crystal & method & remark & result \\
\hline
In$_{x}$Al$_{1-x}$Sb (x = 0.25)/Al$_{x}$Ga$_{1-x}$Sb (x = 0.0625) heterojunction grown on GaSb(001) & ML-HSE06+SOC & this method failed a lab check & CBM of Al$_{0.0625}$Ga$_{0.9375}$Sb relative to In$_{0.25}$Al$_{0.75}$Sb -0.4 eV \\
GaAs$_{1-x}$Sb$_{x}$ (x = 0.9375)/In$_{0.625}$Al$_{0.375}$As$_{0.75}$P$_{0.25}$ heterojunction grown on InP$_{0.8125}$Sb$_{0.1875}$(110) & ML-HSE06+SOC & this method failed a lab check & CBM of In$_{0.625}$Al$_{0.375}$As$_{0.75}$P$_{0.25}$ relative to GaAs$_{0.0625}$Sb$_{0.9375}$ -0.5 eV \\
In0.3125Ga0.6875As0.3125Sb0.6875/GaAs0.0625Sb0.9375 on InAs(001) & ML-HSE06+SOC & this method failed a lab check & CBM of GaAs$_{0.0625}$Sb$_{0.9375}$ relative to In$_{0.3125}$Ga$_{0.6875}$As$_{0.3125}$Sb$_{0.6875}$ 0.3 eV \\
In$_{x}$Al$_{1-x}$N (x = 0.25)/In$_{x}$Al$_{1-x}$N (x = 0.1875) heterojunction grown on GaN(10$\bar{1}$0) & ML-HSE06+SOC & this method failed a lab check & CBM of In$_{0.1875}$Al$_{0.8125}$N relative to In$_{0.25}$Al$_{0.75}$N 0.2 eV \\
In$_{x}$Ga$_{1-x}$As (x = 0.8125)/In$_{0.6875}$Al$_{0.3125}$As$_{0.875}$Sb$_{0.125}$ heterojunction grown on InP(110) & ML-HSE06+SOC & this method failed a lab check & CBM of In$_{0.6875}$Al$_{0.3125}$As$_{0.875}$Sb$_{0.125}$ relative to In$_{0.8125}$Ga$_{0.1875}$As 0.4 eV \\
In$_{x}$Ga$_{1-x}$Sb (x = 0.25)/InAs$_{1-x}$Sb$_{x}$ (x = 0.4375) heterojunction grown on AlAs$_{0.375}$Sb$_{0.625}$(001) & ML-HSE06+SOC & this method failed a lab check & CBM of InAs$_{0.5625}$Sb$_{0.4375}$ relative to In$_{0.25}$Ga$_{0.75}$Sb -0.6 eV \\
In$_{0.625}$Al$_{0.0625}$Ga$_{0.3125}$As/In$_{0.5625}$Al$_{0.1875}$Ga$_{0.25}$As heterojunction grown on InP(110) & ML-HSE06+SOC & this method failed a lab check & CBM of In$_{0.5625}$Al$_{0.1875}$Ga$_{0.25}$As relative to In$_{0.625}$Al$_{0.0625}$Ga$_{0.3125}$As 0.1 eV \\
Hg$_{x}$Cd$_{1-x}$Se (x = 0.5625)/In$_{x}$Al$_{1-x}$P (x = 0.5625) heterojunction grown on GaAs(001) & ML-HSE06+SOC & this method failed a lab check & CBM of In$_{0.5625}$Al$_{0.4375}$P relative to Hg$_{0.5625}$Cd$_{0.4375}$Se 1.4 eV \\